Rough figures, taken from calculations and perturbed at random.

Density functional theory with approximate DFT-r2SCAN puts the energy change on moving the impurity from the main interface site to the Si site in the second atomic layer of Si₀.₅Ge₀.₅ for substitutional Mg on Ge or Si sites at the Si₀.₅Ge₀.₅/Si(111) interface (areal density 1.95 × 10¹⁴ cm⁻²) (remark: the alloy is an ordered stand-in) at about -0.03 eV.
When substitutional Si on the Al or Ga site at the Al₀.₂₅Ga₀.₇₅As/GaAs(001) heterointerface (areal density 1.56 × 10¹⁴ cm⁻²) is treated with approximate DFT-HSE06, the dopant energy on the Ga sublattice deep inside Al₀.₂₅Ga₀.₇₅As, relative to the primary interface site is 0.02 eV.
The value we adopt for the approximate DFT-HSE06 dopant energy on the As sublattice deep inside In₀.₂₅Ga₀.₇₅As, relative to the primary interface site of Bi incorporated on the As sublattice at the In₀.₂₅Ga₀.₇₅As-on-GaAs(001) interface (areal density 1.56 × 10¹⁴ cm⁻²) is 0.01 eV.
Next is substitutional Mg on Ge or Si sites at the Si₀.₇₅Ge₀.₂₅/Si(110) interface (areal density 1.19 × 10¹⁴ cm⁻²) (remark: another sort of site lies lower; the alloy is an ordered stand-in), where approximate DFT-r2SCAN puts the interfacial interstitial energy relative to the main interface site at about -0.05 eV.
The approximate DFT-r2SCAN result for the relative energy of an interstitial in bulk germanium (main interface site as zero) of an interstitial F atom at the GaAs-on-Ge(001) interface (areal density 1.55 × 10¹⁴ cm⁻²) is about 0.51 eV.
